Note: every value here is a machine-learned estimate of the named method's result; none was calculated or measured. Some random noise has been added.

Note on a film of NiAl(110) on fluorite-type NiSi2(110) with O at 11.7 atoms per nm² at the interface (remark: not checked against measurements): interfacial work of separation (both surfaces relaxed, impurity retained by the one that binds it more strongly) with ML-predicted r2SCAN is 0.6 J/m2.
The association energy (energy released on pairing, with all species neutral) for CeO2 with interstitial Co sitting right next to one vanadium atom in an interstitial position, according to ML-predicted HSE06, is 1.09 eV.
The ML-predicted HSE06 result for the pair binding strength (energy by which the neutral pair lies below its separate neutral constituents) of the Re-on-Ge substitution and Y on the Si sublattice side by side in SiGe, ordered as zinc blende (the real alloy is random) is 1.78 eV.
For a complex of an interstitial S atom and substitutional Cd on the In site at nearest-neighbour separation in zinc-blende InP (remark: all defects neutral), ML-predicted HSE06 gives the pairwise binding energy as about 0.3 eV.
Density functional theory with ML-predicted r2SCAN puts the segregation energy (best interface site versus semiconductor bulk, negative values favour pile-up) for a single Ag interstitial located at the Si(111)/Al boundary (remark: an idealized interface) at about -2.82 eV.
